# Estimates from a network trained on simulations for known or invented materials (not calculations)

formula  space group  method  result
NaMnMo2O8  C2/c, no. 15  ML-r²SCAN  density 4.0 g/cm³
SrNb2SiO8  P-3  ML-r²SCAN  hole density of states mass 8 m_e
Ba2Ag6MgSn  R-3m  ML-r²SCAN  interband ε2 (2 eV) 13
La2Ni2O5  C2/m, no. 12  ML-r2SCAN and HSE06  total infrared intensity 6382 km/mol
rubidium disulfide  P-62m, no. 189  ML-r2SCAN+rVV10 and r2SCAN  mean longitudinal polar phonon 21 meV
Ta3Mn3Ga3SbRh2  P2221, no. 17  ML-r²SCAN  reflectance (450 nm) 52 %
C6H14MgZn8O14  P-1, no. 2  ML-r2SCAN+rVV10 shifted to the HSE06 gap  refractive index at long wavelengths 1.7
Mn2Pt9Fe  P4/mmm, no. 123  ML-r²SCAN  Debye temperature 307 K